Rough figures, taken from calculations and perturbed at random

CuAu-type In0.5Ga0.5As, H_i-Si_Ga associate, ordered alloy phase
functional: approximate HSE06
remark: Si_Ga–H_i(+2) can rearrange into a lower defect
binding energy (Si_Ga^• + H_i^• → (Si_Ga–H_i)^••, positive means attraction): -0.29 eV

GaN, V_Ga-Ca_Ga associate
functional: approximate HSE06
remark: Ca_Ga–v_Ga(-4) may not be converged; Ca_Ga–v_Ga can rearrange into a lower defect
binding energy (Ca_Ga′ + V_Ga′′′ → (Ca_Ga–V_Ga)′′′′, positive means attraction): -0.54 eV

diamond cubic Si in Fd-3m, Al on Si's site next to interstitial Li
functional: approximate HSE06
binding energy (Al_Si′ + Li_i^• → (Al_Si–Li_i)^×, positive means attraction): 0.38 eV

4H-SiC, O_i-B_C associate
functional: approximate HSE06
binding energy (Fermi energy at mid-gap, positive means attraction): 0.86 eV

ordered Hf0.5Zr0.5O2 in Pc, Ti_Hf-N_O associate, ordered alloy phase
functional: approximate HSE06
binding energy (N_O′ + Ti_Hf′′ → (N_O–Ti_Hf)′′′, positive means attraction): -0.5 eV

molybdenite (MoS2) in P6_3/mmc, W_Mo-F_S associate
functional: approximate HSE06
binding energy (neutral pair from neutral constituents, positive means attraction): 0.09 eV

wurtzite BeO in P63mc, F on O's site next to a vacancy of Be
functional: approximate HSE06
binding energy (F_O′ + V_Be′′ → (F_O–V_Be)′′′, positive means attraction): -0.89 eV

rutile TiO2 in P4_2/mnm, V_O-Nb_Ti associate
functional: approximate HSE06
remark: sensitive to the host's soft mode; Nb_Ti–v_O(+3) may not be converged
binding energy (Fermi energy at mid-gap, positive means attraction): -0.05 eV

ZnO, Li_Zn-Ag_Zn associate
functional: approximate HSE06
remark: Li_Zn probably holds its hole too weakly here
binding energy (Fermi energy at the conduction band edge, positive means attraction): -0.33 eV

cubic Sc2O3, V_O-Mg_Sc associate
functional: approximate HSE06
binding energy (Fermi energy at mid-gap, positive means attraction): 0.65 eV

CaF2 in Fm-3m, V_Ca-O_F associate
functional: approximate HSE06
remark: O_F–v_Ca can rearrange into a lower defect
binding energy (O_F^× + V_Ca′′ → (O_F–V_Ca)′′, positive means attraction): 0.61 eV

monoclinic ZrO2 in P2_1/c, La_Zr-Ga_Zr associate
functional: approximate HSE06
remark: the host may rearrange around Ga_Zr–La_Zr(0)
binding energy (neutral pair from neutral constituents, positive means attraction): 2.28 eV